## 1T-TaS₂/1L-h-BN
ML-r²SCAN+rVV10 with HSE06 band edges results
remark: this method failed a lab check
Ec − EF at the interface: 3.93 eV

## CsUAsS₆ [P-1], (1-11) surface, from the bulk band edges
ML-HSE06 results
E_vac − E_VBM: 6.33 eV

## iron(110)/carbon(111) (diamond structure)
ML-r²SCAN+rVV10 with HSE06 band edges results
Ec − EF at the interface: 3.90 eV

## ZrMoTc [Imma], (103) surface
ML-r²SCAN results
E_vac − EF: 3.99 eV